Task: estimate the ML-HSE06 result for Ag2SrSnO4 [P2/c].
Answer: predicted band gap 2.2 eV

Task: estimate the ML-r2SCAN+rVV10 result for the (112) ThFe2SiC surface [Cmcm, no. 63].
Answer: work function 3.7 eV

Task: estimate the ML-r2SCAN+D4 result for Th3UC4 [P4/mmm].
Answer: formation energy -0.4 eV per atom

Q: What does ML-r2SCAN+rVV10 with HSE06 band edges give for BST50(100) [perovskite (110)] grown on Bi2TeO6(010)?
A: The valence offset (film less substrate) is 0.1 eV.

Task: estimate the ML-r2SCAN+rVV10 with HSE06 band edges result for dicalcium stannide (100) grown on Ba3TiS5(001).
Answer: valence offset (film less substrate) 2.0 eV

Q: What does an ML model of the study of adsorption in HSE06+D4 (starting from r2SCAN's structures) give for the (001) Cu3S4 surface [Cm, no. 8]?
A: The adsorption energy of CO by HSE06+D4 is -0.6 eV.

Q: What does ML-r2SCAN with HSE06 band edges give for interstitial H in BaCe2MnS5 [I4/mcm] (in the growth that favours it most) (remark: further charges may be stable)?
A: The formation energy with Fermi level in mid gap is 1.3 eV.

Task: estimate the ML-r²SCAN result for La4RuIr [P-62m, no. 189].
Answer: bulk modulus 51 GPa